ML-r2SCAN meta-GGA gives intermetallic NiPd₂ (I4/mmm) a C_abs/V of a small sphere in water (400–700 nm) of 16.0 μm²/μm³. ML-HSE06 hybrid DFT predicts that RbCa₅Ge₉O₂₄ (P1) has a volumetric mass density of 4.16 g cm⁻³.